Surrogate-model predictions

| Compound | Space group | System | Method | Result |
|---|---|---|---|---|
| AlN | - | Fe(Al)-Crᵢ | ML-HSE06 | binding energy (positive if they attract) (Fe_Al(0) + Cr_i(+2) → Fe_Al–Cr_i(+2)) 0.45 eV |
| monoclinic HfO2 | P21/c | Al on Hf's site next to interstitial N | estimated HSE06 | binding energy (positive if they attract) (Al_Hf(-1) + N_i(+3) → Al_Hf–N_i(+2)) 2.76 eV |
| bixbyite In2O3 | Ia-3 | Si on In's site next to interstitial N | ML-estimated HSE06 | binding energy (positive if they attract) (Si_In(+1) + N_i(0) → Si_In–N_i(+1)) 1.05 eV |
| 4H-SiC | - | Al(C)-N(C) | ML-estimated HSE06 | binding energy (positive if they attract) (Al_C(0) + N_C(+1) → Al_C–N_C(+1)) 0.37 eV |